Neural-network predictions for materials that may not exist (not calculations)

When tetragonal La$_5$Ru$_2$Cu [I4/mcm] is calculated with ML-DFT-r2SCAN, the bare Drude plasma energy is 2.54 eV.

We ran ML-DFT-r2SCAN on tetragonal Ba$_3$LiGaIrOs [P4/mmm] and found that its bare Drude plasma energy is 2.44 eV.